- CaAgCrF₆ (No. 102): ML-r2SCAN + spin-orbit coupling linear spin-splitting coefficient of the conduction band 0.0621 eV Å
- BP₄O₇N₃ (No. 9): ML-r2SCAN Debye temperature Θ_D based on the mean phonon frequency ⟨ω⟩ 1199 K
- Ti₃Ru₄Zn (No. 166): ML-r2SCAN DOS(E_F) 0.631 per eV per atom
- CaOs₂Zn₂ (No. 14): ML-r2SCAN electrical resistivity times electron mean free path (ρ·λ) for transport along the best axis 28.3 ×10⁻¹⁶ Ω m²
- LaSc₂Ga₄ (No. 71): ML-r2SCAN minimum unscreened plasma energy over polarizations 2.16 eV
- SrPtF₆ (No. 163): ML-HSE06 estimated E_g^dir (with SOC) 4.83 eV
- Pt₃Bi (No. 51): ML-r2SCAN C44 21.3 GPa
- Cmcm VB(111) on P63/mmc K3Sb(10-11): ML-r2SCAN+rVV10 with HSE06 band edges (remark: this method failed a lab check) p-type Schottky barrier height 1.05 eV
- SrCaCdO3 (Cmcm): ML-r2SCAN energy offset between the first and second valence bands 0.008 eV
- Ag₂BeSiSe₄ (No. 82): ML-r2SCAN maximum e_33 over all directions 0.26 C m⁻²
- Sr₃PdRhO₆ (No. 167): ML-r2SCAN largest phonon band gap 13 cm-1
- Si3GaSn4 (P4/mmm): ML-r2SCAN C12 47 GPa
- ScPt₂Si₂ (No. 139): ML-r2SCAN volume-normalized absorption cross section of a small nanosphere in water (400–700 nm) 17.3 μm²/μm³
- LaY₂Rh₂ (No. 63): ML-r2SCAN volume-normalized absorption cross section of a small nanosphere in water (700–1350 nm) 5.80 μm²/μm³
- Al₄Sn₃O₁₂ (No. 12): ML-HSE06 estimated SOC-corrected band gap 4.31 eV
- Cs₂NpO₂Cl₄ (No. 31): ML-HSE06 estimated min. direct gap 3.41 eV